Estimates from a network trained on simulations for real and hypothetical materials:

Within ML-DFT-r2SCAN, PrPd2Cu2Ag (space group Imm2) is found to have a ρ<sub>0λ</sub> product of 23.8 ×10⁻¹⁶ Ω m².
Within ML-DFT-r2SCAN, Tl<sub>2</sub>GeSe (space group R-3m, rhombohedral) is found to have a ρ<sub>0λ</sub> product of 71 ×10⁻¹⁶ Ω m².